# Output of a DFT surrogate for possibly hypothetical materials

Q: What does ML-HSE06 hybrid DFT give for orthorhombic Cs3NbSe4 [No. 62]?
A: The estimated band gap is 2.96 eV.